Estimated by a model fitted to DFT

Within ML-r2SCAN, the interstitial Fe atom carrying total charge +1 in GeO2 (α-quartz) is found to have a migration energy of 0.23 eV. A complex of tin substituting for zirconium and a Co_i interstitial in monoclinic ZrO2 was studied in estimated HSE06 (remark: shallow levels aren't counted), where its -2/-3 charge-state transition energy above the VBM equals 5.09 eV. The Ta_La-Zr_La complex in hexagonal La2O3 was studied in ML-HSE06, where its binding energy for all-neutral constituents equals 0.4 eV. Within ML-HSE06, the 1NN complex of the V_N defect with As occupying one N site in wurtzite AlN is found to have a binding energy (positive if they attract) (As_N(0) + v_N(-1) → As_N–v_N(-1)) of 1.26 eV. Within surrogate r2SCAN, Cr on C moving with a neighbouring V_C carrying total charge +1 in SiC in P63mc (4H) is found to have a rate-limiting migration barrier of 4.89 eV. A complex of substitutional platinum and the vanadium interstitial in c-Si was studied in surrogate hybrid DFT (HSE06) (remark: shallow levels aren't counted), where its ε(+/2+) − Ev equals 0.04 eV. As on Ga's site next to interstitial Cr in cubic GaAs was studied in ML-HSE06, where its fixed-charge binding energy (q = +2) equals 0.32 eV. F at an interstitial site immediately neighbouring N at an interstitial site in zinc-blende AlAs was studied in ML-HSE06, where its binding energy with pair and constituents neutral equals 1.41 eV. The first-neighbour pair formed by a single C atom replacing O and Ta at a site normally held by Zr in Hf0.5Zr0.5O2 in hafnia's polar orthorhombic form, with Hf and Zr in alternate (001) planes was studied in surrogate HSE06 (remark: shallow levels aren't counted), where its charge transition level (+5/+3) below the conduction band minimum equals 3 eV. Within ML-HSE06, the nearest-neighbour configuration of the Si_O substitutional defect and Zr at a site normally held by Hf in polar orthorhombic HfO2 is found to have a binding energy (positive if they attract) (Si_O(+2) + Zr_Hf(0) → Si_O–Zr_Hf(+2)) of 0.18 eV. Migration of interstitial manganese in Ge in Fd-3m (diamond-cubic, charge +1) was studied in estimated HSE06, where its migration energy equals 0.41 eV. Within surrogate HSE06, Y on the Mg site paired with a Cl_i interstitial in B1 MgO is found to have a neutral complex dissociation energy of 2.97 eV. Within ML-predicted HSE06, P on the B site beside a Ga_B substitution in h-BN in P63/mmc is found to have a reaction energy gain for Ga_B(0) + P_B(-1) → Ga_B–P_B(-1) of 0.98 eV. Within ML-r2SCAN, Te substituting O and migrating via a O vacancy in the -2 charge state in hafnon, HfSiO4 is found to have a migration enthalpy of 4.55 eV. Within ML-HSE06, substitutional Zn on the C site as a nearest neighbour of an extra Li atom between lattice sites in C in Fd-3m is found to have a pair binding energy (Zn_C(-1) + Li_i(+1) → Zn_C–Li_i(0)) of 2.98 eV. Within ML-HSE06, the 1NN complex of the In-on-Ca substitution with the W_Ca substitutional defect in α-CaF2 (remark: shallow levels aren't counted) is found to have a location of ε(+3/+2) above the valence band edge of 4.91 eV. Within ML-r2SCAN, the +2 state of diffusing S interstitials in rhombohedral LiTaO3 is found to have a migration energy of 1.22 eV. The N_O-V_Si pair in alpha-quartz SiO2 in P3221 was studied in ML-HSE06 (remark: shallow levels aren't counted), where its ε(-1/-3) above the valence band maximum equals 5.39 eV. The K interstitial paired with B at a site normally held by Ge at nearest-neighbour distance in SiGe, ordered as zinc blende (the real alloy is random) was studied in surrogate HSE06, where its binding energy associated with B_Ge(-1) + K_i(+1) → B_Ge–K_i(0) equals 0.32 eV. Cu on Al's site next to Sn on Al's site in α-Al2O3 in R-3c was studied in surrogate HSE06 (remark: shallow levels aren't counted), where its transition level above valence band (-1/-3) equals 6.65 eV. C on Ga's site next to interstitial Li in wurtzite GaN was studied in ML-estimated HSE06 (remark: shallow levels aren't counted), where its transition level above valence band (+1/0) equals 2.9 eV. The nearest-neighbour pair of Lu occupying one In site and As at a site normally held by In in zinc-blende InP was studied in ML-estimated HSE06, where its binding energy when E_F lies at the valence band's top equals 0.08 eV. Within ML-predicted HSE06, an extra Co atom between lattice sites and the Mn interstitial on neighbouring sites in zinc-blende BAs (remark: shallow levels aren't counted) is found to have a transition level above valence band (+2/+1) of 0.69 eV. Diffusing Zr interstitials, q = +2 in TiO2 (rutile) was studied in ML-r2SCAN, where its activation energy for migration equals 1.71 eV. Within ML-HSE06, aluminum substituting for zinc next to silicon in place of one zinc atom in zinc-blende ZnTe is found to have a neutral complex dissociation energy of 0.51 eV. Within estimated HSE06, a complex of a Sb atom occupying an In site and Si substituting for Ga in In0.5Ga0.5As, with In and Ga in alternate (001) planes (the real alloy is mostly random) is found to have a complex binding energy for total charge +1 of -0.46 eV. W migration by the interstitial mechanism in Sc2O3 in Ia-3 (bixbyite, charge +3) was studied in ML-r2SCAN, where its migration barrier equals 2.31 eV. Within estimated r2SCAN, interstitial Au atoms with charge +1 in Cu2O (cuprite) is found to have a migration barrier of 0.53 eV. A complex of Cu occupying one Ga site and Sn at a site normally held by Ga at nearest-neighbour separation in β-Ga2O3 was studied in surrogate HSE06, where its energy released by the reaction Cu_Ga(-1) + Sn_Ga(+1) → Cu_Ga–Sn_Ga(0) equals 0.49 eV. The nearest-neighbour configuration of Fe at a site normally held by Y and Si occupying one Y site in cubic Y2O3 in Ia-3 was studied in surrogate HSE06, where its fixed-charge binding energy for Fe_Y(-1) + Si_Y(-1) → Fe_Y–Si_Y(-2) equals 0.45 eV. Within surrogate HSE06, F on O's site next to interstitial Na in rutile SnO2 is found to have a binding energy of the complex formed via F_O(+1) + Na_i(+1) → F_O–Na_i(+2) of -0.32 eV. Interstitially diffusing Se with charge +2 in bixbyite In2O3 was studied in estimated r2SCAN, where its kinetic barrier to long-range diffusion equals 1.38 eV.